compound  space group  case  functional  remark  result
Rb2CuPu3O12  C2/m  -  ML-DFT-HSE06  -  estimated band gap 1.82 eV
AlSb(110) covered by NaBr(110)  -  -  ML-r²SCAN+rVV10  this method failed a lab check  work of separation 0.59 J/m²
CaTeO4  C2/m  -  ML-TASK  -  estimated band gap 3.28 eV
hexagonal Ni$_{6}$ZnGa$_{5}$  P6/mmm, hexagonal  (0001) slab  ML-RPBE  -  adsorption energy of S by RPBE -1.24 eV
cubic Cu$_{6}$CrO$_{8}$  Fm-3m, cubic  (210) slab  ML-DFT-r2SCAN  -  surface energy 0.94 J/m2
As$_{2}$Te$_{3}$(001)/Bi$_{2}$O$_{2}$Te(112)  -  -  ML-r²SCAN+rVV10 with HSE06 band edges  -  valence offset (film less substrate) 0.00 eV
amorphous Sn82In14Ni4 oxide  -  -  ML-r²SCAN+rVV10  a learned potential made the glass  formation energy -1.74 eV/atom
P-6m2 WC(10-10) on Pnnm InS(010)  -  -  ML-r²SCAN+rVV10  this method failed a lab check  work of separation 1.71 J/m²
rhombohedral CaBeTeS  R3m, rhombohedral  -  ML-r²SCAN and r²SCAN+rVV10  -  electronic permittivity 5.40
rhombohedral KCu$_{6}$Cl$_{12}$  R-3, rhombohedral  -  ML-DFT-HSE06  -  estimated band gap 0.00 eV
TiO$_{2}$-TeO$_{2}$-PbO glass (41 mol% TeO$_{2}$ and 13 mol% PbO, balance TiO$_{2}$)  -  -  ML-r²SCAN+rVV10  a learned potential made the glass  density 5.28 g/cm³
Sb$_{6}$Si$_{14}$Te$_{80}$ glass  -  -  an ML model of a learned potential  -  density 5.22 g/cm³
glassy Al$_{27}$B$_{12}$Ni$_{61}$  -  -  ML-DFT-r2SCAN  a learned potential made the glass; the modulus is about 15% above a fully relaxed glass's  Young's modulus 133 GPa
tetragonal Ge$_{2}$CuCd  P4/mmm, tetragonal  -  ML-DFT-r2SCAN  -  bulk modulus 80 GPa
rhombohedral CsNaV$_{2}$H$_{8}$  R-3, rhombohedral  -  ML-r²SCAN+U+rVV10  -  mean electron mass 5.0 m_e
ZrTiMn3S5  P-43m  -  ML-r²SCAN+rVV10  -  estimated band gap 0.00 eV
orthorhombic ScTiNi  Pnma, orthorhombic  (001) slab  an ML model of the study of adsorption in HSE06+D4 (starting from r²SCAN's structures)  -  adsorption energy of H by HSE06+D4 -1.21 eV
hexagonal Al  P6$_{3}$/mmc, hexagonal  dilute solid solution of rhodium  ML-DFT-r2SCAN  -  heat of solution from its element -2.20 eV
orthorhombic LaTiO$_{3}$  Pnma, orthorhombic  -  ML-r²SCAN+U  -  mean electron mass 1.92 m_e
As$_{13}$Ge$_{16}$Se$_{71}$ glass  -  -  ML-r²SCAN+D3  a learned potential made the glass  formation energy -0.09 eV/atom
rhombohedral Sc$_{16}$Zn$_{4}$Ni$_{4}$PdPt$_{7}$  R-3m, rhombohedral  -  ML-DFT-r2SCAN  -  bulk modulus 119 GPa
monoclinic BaTiSe$_{3}$  P2$_{1}$/m, monoclinic  -  ML-DFT-r2SCAN  -  static permittivity 24.2
cubic CePaMn$_{4}$AlTe$_{12}$  F-43m, cubic  -  ML-r²SCAN+rVV10  -  energy of formation -0.67 eV/atom
monoclinic CaLa$_{2}$RhO$_{6}$  P2$_{1}$/c, monoclinic  -  ML-PBEsol+U  without LO-TO splitting  top optical phonon 639 cm-1
triclinic Si$_{6}$O$_{11}$  P1, triclinic  -  ML-HSE06, on the structure from r²SCAN+U  -  electronic permittivity 2.37
InY3As4  P-43m  -  ML-r²SCAN+rVV10  without LO-TO splitting  top optical phonon 207 cm-1
Li$_{2}$Se(110)/WSe$_{2}$(0001)  -  -  ML-r²SCAN+rVV10 with HSE06 band edges  -  valence offset (film less substrate) -0.55 eV
orthorhombic Sc$_{4}$AuSbO  Cmcm, orthorhombic  -  ML-DFT-r2SCAN  -  bulk modulus 101 GPa
orthorhombic BaReH$_{9}$  Cmcm, orthorhombic  -  ML-DFT-r2SCAN  -  mean electron mass 1.14 m_e
single-layer SnSe contacted by Zn(0001)  -  -  ML-r²SCAN+rVV10 with HSE06 band edges  this method failed a lab check  electron barrier 0.70 eV
rhombohedral KOsBr$_{6}$  R-3m, rhombohedral  (0001) slab  ML-r²SCAN+rVV10  -  ionization energy 6.55 eV
single-layer HfSe$_{2}$ contacted by Hf(0001)  -  -  ML-r²SCAN+rVV10 with HSE06 band edges  this method failed a lab check  electron barrier 0.22 eV